Output of a DFT surrogate for possibly hypothetical materials (not calculations)

Compound; Space group; System; Functional; Remark; Result
Ac-Cd-Zn compound AcCd₂Zn₂; Pm; (100) face; ML-r2SCAN; -; surface energy 0.9 J/m²
TiC(100)/ML WSi₂N₄ contact; -; -; ML-r²SCAN+rVV10; -; unrelaxed work of separation 0.4 J/m²
YB₁₂(110) [Fm3̄m] on AgInTe₂(110) [I4̄2d]; -; -; ML-r²SCAN+rVV10; this method failed a lab check; work of separation 1.4 J/m²
amorphous Hf67La33 oxynitride with 46% N; -; -; ML-r²SCAN+rVV10; a learned potential made the glass; Young's modulus 119 GPa